Estimates, from a fitted model

For each compound: ML-estimated thermal conductivity [W/(m K)]; ML-estimated CTE [10⁻⁶/K]
Nb$_{2}$PdS$_{6}$ = 13 12
LaORuSe$_{2}$ = 1.5 13
NbSe = 21 10
Ca$_{3}$P$_{2}$ = 3.9 15
Au$_{2}$Br$_{8}$Zn = 0.53 29
Ag$_{6}$CoGeS$_{4}$Se$_{2}$ = 0.26 15
Fe$_{3}$GaLa$_{6}$O$_{15}$ = 3.1 9
Bi$_{2}$La$_{6}$Mn = 1.1 12
LaSeSrTe = 12 14
Sr0.9Ba0.1CO3 (R-3c) = 1.2 23
BiEuPt = 5.0 13
FeAg5S4 = 0.50 17
GdP$_{0.01}$N$_{0.99}$ = 7.7 9
F$_{7}$TlYb$_{2}$ = 1.6 16
Ge7Au = 16 14
Ba$_{4}$S$_{9}$Sb$_{2}$ = 1.0 15